Approximate values from a learned model for known or invented materials.

When Ag3YP2S8 (C2/c, no. 15) is calculated with ML-r2SCAN+SOC, the SOC-corrected r2SCAN band gap is 2.32 eV. We ran ML-r2SCAN+SOC on Pb5GeS6 (C2/m, no. 12) and found that its SOC-corrected r2SCAN band gap is 0.12 eV. We ran ML-r2SCAN meta-GGA on Rh2Zn2Mg2Ba (R-3m, no. 166) and found that its energy width ΔE of the hyperbolic window is 0.000 eV. When Ag5NdO4 (C2/m) is calculated with ML-r2SCAN shifted to the HSE06 gap, the refractive index at 589 nm is 2.78. When In2Ag7Mg2 (Imm2, no. 44) is calculated with ML-r2SCAN meta-GGA, the elastic tensor component C44 is 28.5 GPa. We ran ML-r2SCAN shifted to the HSE06 gap on Ti2MnZnO6 (Pmna, no. 53) and found that its ideal PCE at 0.5 μm absorber thickness (direct transitions only) is 3.3 %. We ran ML-r2SCAN meta-GGA on VCu3Mg2 (R-3m, no. 166) and found that its saturation magnetization is 0.007 T. We ran ML-r2SCAN meta-GGA on GdSeO3I (Pnma, no. 62) and found that its θ_D is 215 K.